# Predictions of a model fitted to DFT (not simulated directly)

compound & symmetry & case & method & remark & result \\
\hline
orthorhombic CaSeO$_3$ & Pnma, no. 62 & point defect V$_{\mathrm{Ca}}$, Δμ at the growth limit of lowest defect ΔH$_f$ & ML-r2SCAN with HSE06 band edges & further charges may be stable & defect formation energy at mid-gap 0.47 eV \\
rhombohedral K$_3$PbIrO$_6$ & R$\bar{3}$c, no. 167 & point defect F$_{\mathrm{O}}$, Δμ at the growth limit of lowest defect ΔH$_f$ & ML-r2SCAN with HSE06 band edges & further charges may be stable & defect formation energy at mid-gap 0.74 eV \\
monoclinic Zn$_3$Se$_2$S & Cc, no. 9 & point defect Na$_{\mathrm{Zn}}$, Δμ at the growth limit of lowest defect ΔH$_f$ & ML-r2SCAN with HSE06 band edges & further charges may be stable & defect formation energy at mid-gap 0.47 eV \\
tetragonal AgCd$_2$InSe$_4$ & I$\bar{4}$2m, no. 121 & point defect Pd$_{\mathrm{In}}$, Δμ at the growth limit of lowest defect ΔH$_f$ & ML-r2SCAN+rVV10 with HSE06 band edges & further charges may be stable & defect formation energy at mid-gap 1.78 eV \\
cubic Bi$_3$Al$_5$O$_{12}$ & Ia$\bar{3}$d, no. 230 & point defect Pb$_{\mathrm{Bi}}$, Δμ at the growth limit of lowest defect ΔH$_f$ & ML-r2SCAN with HSE06 band edges & further charges may be stable & defect formation energy at mid-gap -0.13 eV \\
orthorhombic ZrSiO$_4$ & Pmc2$_1$, no. 26 & point defect Zr$_{\mathrm{Si}}$ & an ML model of the study of a defect (r2SCAN, against HSE06's band edges, with one trapped carrier's self-interaction removed) & further charges may be stable & defect formation energy for a midgap Fermi level, minimized over the allowed atomic chemical potentials 1.67 eV \\
triclinic C$_{10}$H$_{14}$O$_5$ & P$\bar{1}$, no. 2 & point defect C$_{\mathrm{i}}$, Δμ at the growth limit of lowest defect ΔH$_f$ & ML-r2SCAN with HSE06 band edges & further charges may be stable & defect formation energy at mid-gap 3.10 eV \\
monoclinic Y$_2$O$_3$ & C2/m, no. 12 & point defect S$_{\mathrm{O}}$, Δμ at the growth limit of lowest defect ΔH$_f$ & ML-r2SCAN with HSE06 band edges & further charges may be stable & defect formation energy at mid-gap 1.30 eV \\
monoclinic Sr$_3$W$_2$O$_9$ & C2/c, no. 15 & vanadium dopant on a W site, Δμ at the growth limit of lowest defect ΔH$_f$ & ML-r2SCAN with HSE06 band edges & further charges may be stable & defect formation energy at mid-gap 0.82 eV \\
triclinic Ac$_4$Be$_3$O$_9$ & P$\bar{1}$, no. 2 & point defect V$_{\mathrm{O}}$, Δμ at the growth limit of lowest defect ΔH$_f$ & ML-r2SCAN with HSE06 band edges & further charges may be stable & defect formation energy at mid-gap -1.02 eV \\
hexagonal InP & P6$_3$mc, no. 186 & point defect V$_{\mathrm{P}}$, Δμ at the growth limit of lowest defect ΔH$_f$ & ML-r2SCAN+rVV10 with HSE06 band edges & further charges may be stable & defect formation energy at mid-gap 1.99 eV \\
ZnTaO3F & P-1 & interstitial H, in the growth that favours it most & ML-r2SCAN with HSE06 band edges & further charges may be stable & defect formation energy at mid-gap 0.43 eV \\